Machine-learning estimates, not calculations

film of rhombohedral BaTiO3 (11-20) on monoclinic Ga2Se3 (010)
functional: ML-predicted r2SCAN+rVV10
work of separation: 1.08 J/m²

Pnma IrSi(101) on P63/mmc Cr2AlC(0001)
functional: ML-predicted r2SCAN+rVV10
work of separation: 4.76 J/m²